# Values estimated by a neural network for known or invented materials (not calculations)

Within ML-r2SCAN+rVV10 with HSE06 band edges, C_P in SrCaP2 [P-62m, No. 189] (remark: further charges may be stable) is found to have a charge-state transition level (-/0) referenced to the VBM of 0.98 eV.
Within ML-HSE06, Mg_Si in Zn2GeSiP4 [I-4, No. 82] (remark: further charges may be stable) is found to have a charge-state transition level (-/0) referenced to the VBM of 0.12 eV.
Within ML-DD-RSH-CAM, V_S in K2LaAcS4 [P2/m, No. 10] (remark: further charges may be stable) is found to have a charge-state transition level (-/0) referenced to the VBM of 4.18 eV.
Within ML-DD-RSH-CAM, C_As in skutterudite IrAs3 (remark: further charges may be stable) is found to have a charge-state transition level (-/0) referenced to the VBM of 0.00 eV.
Within ML-r2SCAN+rVV10 with HSE06 band edges, Ca_Ga in Ga4Sb3As [I-42m, No. 121] (remark: further charges may be stable) is found to have a charge-state transition level (-/0) referenced to the VBM of 0.01 eV.
Within ML-HSE06, S_Zn in ZnBeS2 [P3m1, No. 156] (remark: further charges may be stable) is found to have a charge-state transition level (-/0) referenced to the VBM of 1.94 eV.
Hf_Mo in triclinic Ag2Mo2O7 was studied in ML-HSE06 (remark: further charges may be stable), where its charge-state transition level (-/0) referenced to the VBM equals 0.64 eV.
Within ML-r2SCAN+rVV10 with HSE06 band edges, Ta_Mo in MoS2 [R3m, No. 160] (remark: further charges may be stable) is found to have a charge-state transition level (-/0) referenced to the VBM of 0.07 eV.
Be_Si in SiC [P63mc, No. 186] was studied in ML-HSE06 (remark: further charges may be stable), where its charge-state transition level (-/0) referenced to the VBM equals 0.43 eV.
Within ML-HSE06, H on Ge's site in GeS [Pnma] (remark: further charges may be stable) is found to have a charge-state transition level (-/0) referenced to the VBM of 0.56 eV.
Mg_Y in YVO4 [I41/a, No. 88] was studied in ML-DD-RSH-CAM (remark: further charges may be stable), where its charge-state transition level (-/0) referenced to the VBM equals 1.51 eV.
F on O's site in Ca2PtSnO6 [P21/c] was studied in ML-DD-RSH-CAM (remark: further charges may be stable), where its charge-state transition level (-/0) referenced to the VBM equals 3.42 eV.
N_Te in Ga2GeTe [I-42d, No. 122] was studied in ML-HSE06 (remark: further charges may be stable), where its charge-state transition level (-/0) referenced to the VBM equals 0.00 eV.
Hg on In's site in InP [F-43m] was studied in ML-HSE06 (remark: further charges may be stable), where its charge-state transition level (-/0) referenced to the VBM equals 0.10 eV.
V_P in Ga2AsP [P-4m2, No. 115] was studied in ML-r2SCAN with HSE06 band edges (remark: further charges may be stable), where its charge-state transition level (-/0) referenced to the VBM equals 0.92 eV.
Within ML-r2SCAN with HSE06 band edges, interstitial N in NH4CsI2 [I41/amd] (remark: further charges may be stable) is found to have a charge-state transition level (-/0) referenced to the VBM of 2.09 eV.
V_Cu in Cu2ZnSiSe4 [Pmn21, No. 31] was studied in ML-DD-RSH-CAM (remark: further charges may be stable), where its charge-state transition level (-/0) referenced to the VBM equals 0.06 eV.
Within ML-r2SCAN with HSE06 band edges, Mg_Al in Ga3AlN4 [Cm, No. 8] (remark: further charges may be stable) is found to have a charge-state transition level (-/0) referenced to the VBM of 0.50 eV.
Within ML-r2SCAN with HSE06 band edges, Cs_Mg in Cs4Ca3MgS6O24 [Pbcn, No. 60] (remark: further charges may be stable) is found to have a charge-state transition level (-/0) referenced to the VBM of 1.93 eV.
Be on Al's site in Cu2InAlTe4 [I-4] was studied in ML-r2SCAN+rVV10 with HSE06 band edges (remark: further charges may be stable), where its charge-state transition level (-/0) referenced to the VBM equals 0.03 eV.
Cu_Mg in Mg2As2O7·2H2O [P-1, No. 2] was studied in ML-HSE06 (remark: further charges may be stable), where its charge-state transition level (-/0) referenced to the VBM equals 4.28 eV.
Er on Sr's site in Sr(NO3)2 [Pa-3] was studied in ML-r2SCAN with HSE06 band edges (remark: further charges may be stable; 4f levels left out), where its charge-state transition level (-/0) referenced to the VBM equals 5.14 eV.
La on Y's site in CsYMo2O8 [Pccm] was studied in ML-r2SCAN with HSE06 band edges (remark: further charges may be stable), where its charge-state transition level (-/0) referenced to the VBM equals 5.19 eV.
Se_Br in Th2BrN2Cl [Pbcm, No. 57] was studied in ML-HSE06 (remark: further charges may be stable), where its charge-state transition level (-/0) referenced to the VBM equals 0.79 eV.
Within ML-r2SCAN with HSE06 band edges, interstitial As in Ga5As3S3 [Pmm2] (remark: further charges may be stable) is found to have a charge-state transition level (-/0) referenced to the VBM of 1.06 eV.
Cu vacancy in Cu2SbAlTe4 [I-42m] was studied in ML-r2SCAN+rVV10 with HSE06 band edges (remark: further charges may be stable), where its charge-state transition level (-/0) referenced to the VBM equals 0.01 eV.
Cu_Mg in MgCu2Te2 [P-3m1, No. 164] was studied in ML-DD-RSH-CAM (remark: further charges may be stable), where its charge-state transition level (-/0) referenced to the VBM equals 0.00 eV.
N_O in ZnO [P63mc, No. 186] was studied in ML-HSE06 (remark: further charges may be stable), where its charge-state transition level (-/0) referenced to the VBM equals 1.41 eV.
Fe_Rh in Al3RhO6 [P21/c, No. 14] was studied in ML-r2SCAN with HSE06 band edges (remark: further charges may be stable), where its charge-state transition level (-/0) referenced to the VBM equals 2.95 eV.
N_Se in CdGaSbSe [R3m, No. 160] was studied in ML-HSE06 (remark: further charges may be stable), where its charge-state transition level (-/0) referenced to the VBM equals 0.01 eV.
N_Li in Li6SeS3 [R-3, No. 148] was studied in ML-r2SCAN+rVV10 with HSE06 band edges (remark: further charges may be stable), where its charge-state transition level (-/0) referenced to the VBM equals 2.24 eV.